ML-r2SCAN meta-GGA gives BaMo2O6(SeO3) (space group P2_1) a hole effective mass of 7.1 m0.